Approximate values from a learned model for possibly hypothetical materials.

formula; functional; remark; electron barrier [eV]
Mo3Ge/Si(001) contact, with interfacial W; ML-r²SCAN with HSE06 band edges; this method failed a lab check; 0.52
Ti5Sn3/diamond(110) contact; ML-r²SCAN with HSE06 band edges; this method failed a lab check; 4.29
Cd/c-BN(110) contact; ML-r²SCAN with HSE06 band edges; this method failed a lab check; 1.83
ScIr/InGaAs2(001) contact; ML-r²SCAN with HSE06 band edges; this method failed a lab check; -0.25
ScNi2Ga/AlGaAs2(110) contact; ML-r²SCAN with HSE06 band edges; this method failed a lab check; 0.64
Ta5Si3/InAlAs2(001) contact; ML-r²SCAN with HSE06 band edges; this method failed a lab check; 0.59
Sb/diamond(001) contact; ML-r²SCAN with HSE06 band edges; this method failed a lab check; 4.36
Cr3Si/AlGaAs2(110) contact; ML-r²SCAN with HSE06 band edges; this method failed a lab check; 0.74
V3Sn/GaSb(001) contact; ML-r²SCAN with HSE06 band edges; this method failed a lab check; 0.49
Nb3Ga2/InP(110) contact; ML-r²SCAN with HSE06 band edges; this method failed a lab check; 0.32
YGa/N-terminated diamond(110) contact; ML-r²SCAN with HSE06 band edges; this method failed a lab check; 2.60
NbB on GaP(001); ML-r²SCAN with HSE06 band edges; this method failed a lab check; 1.14
CrP2/AlGaN2(0001) contact; ML-r²SCAN with HSE06 band edges; this method failed a lab check; 1.53
WN/CdSe(10-10) contact; ML-r²SCAN with HSE06 band edges; this method failed a lab check; -0.10
TiN/c-BN(110) contact; ML-r²SCAN with HSE06 band edges; this method failed a lab check; 2.92
YSn3/4H-SiC(000-1) contact; ML-r²SCAN with HSE06 band edges; this method failed a lab check; 2.32
Nb4N5 on 3C-SiC(110); ML-r²SCAN with HSE06 band edges; this method failed a lab check; 0.48
TiNi2Ga on AlGaAs2(001); ML-r²SCAN with HSE06 band edges; this method failed a lab check; 0.74
CrB2/Ge(001) contact; ML-r²SCAN with HSE06 band edges; this method failed a lab check; 0.59
RhPb2/α-Ga2O3(0001) contact; ML-r²SCAN with HSE06 band edges; this method failed a lab check; 1.59
PdSn/Si(001) contact, with interfacial P; ML-r²SCAN with HSE06 band edges; this method failed a lab check; 0.48
Zr3Si2/ZnO(10-10) contact; ML-r²SCAN with HSE06 band edges; this method failed a lab check; -0.20
Mg2Cu/InAs(001) contact; ML-r²SCAN with HSE06 band edges; this method failed a lab check; -0.61
Ti3AlC2/Si(111) contact, with interfacial Ga; ML-r²SCAN with HSE06 band edges; this method failed a lab check; 0.47